Learned estimates of DFT results for possibly hypothetical materials:

F8 Ni1 Sn3 (P1) | ML-r²SCAN+U shifted to the HSE06 gap | birefringence at 589 nm: 0.06
In1 O6 Sb3 (R-3) | ML-r²SCAN shifted to the HSE06 gap | birefringence at 589 nm: 0.09
AgGa3O2F6 (P-3m1) | ML-r²SCAN shifted to the HSE06 gap | birefringence at 589 nm: 0.022
Na2Ac2USe6 (C2/m) | ML-r²SCAN+rVV10 shifted to the HSE06 gap | birefringence at 589 nm: 0.20